Ba63H37 glass (mass density 2.129 g cm⁻³) | ML-r²SCAN+rVV10 (remark: a learned potential made the glass) | formation energy -0.4 eV/atom